Task: estimate the ML-DFT (r2SCAN) result for a neutral Fe-site vacancy (V_Fe) in FeNi3Pt2 (No. 65) (iron-rich environment).
Answer: energy of formation 1.92 eV

Task: estimate the ML-HSE06 with spin–orbit coupling result for the In0.5Ga0.5As0.5625P0.4375/Si0.34375Ge0.5625Sn0.09375 heterojunction, (001) orientation, at the in-plane lattice constant of Si0.25Ge0.75 (remark: this method failed a lab check).
Answer: conduction band offset E_c(Si0.34375Ge0.5625Sn0.09375) − E_c(In0.5Ga0.5As0.5625P0.4375) 0.11 eV

Q: What does ML-DFT (r2SCAN) give for non-crystalline SiAlYTiON (17.8 at.% Si, 16.2 at.% Al, 3.6 at.% Y, 2 at.% Ti, 43.6 at.% O and 17 at.% N) (remark: a learned potential made the glass)?
A: The energy of formation is -2.52 eV/atom.

Task: estimate the ML model of the study of adsorption in HSE06 (starting from r2SCAN's structures) result for In2Ga2Al(110) surface (No. 127).
Answer: energy of hydrogen adsorption with the Heyd–Scuseria–Ernzerhof (HSE06) functional 0.14 eV

Q: What does ML-DFT (r2SCAN) give for largely disordered RhMg on amorphous HfO2 (remark: a learned potential made the glass; this method failed a lab check)?
A: The Φ_m,eff is 3.97 eV.

Task: estimate the ML-DFT (r2SCAN) result for BaPbSn2O6(010) surface (No. 63).
Answer: VBM depth below vacuum 4.82 eV

Task: estimate the ML-r2SCAN with HSE06's shift result for non-crystalline HfYON (32.4 at.% Hf, 4 at.% Y, 48.9 at.% O and 14.6 at.% N) (remark: a learned potential made the glass; this method failed a lab check).
Answer: predicted optical band gap (Tauc) 3.83 eV

Q: What does an ML model of a learned potential give for non-crystalline Se-Si-Sb (10 at.% Si and 7 at.% Sb, balance Se)?
A: The ρ is 4.01 g/cm^3.